Hg7NiF12 in R-3; ML-r2SCAN+U; average phonon wavenumber 172 cm^-1
Sc2Mo3O12 in Ia-3d; ML-DFT (r2SCAN); electron polaron binding energy 261 meV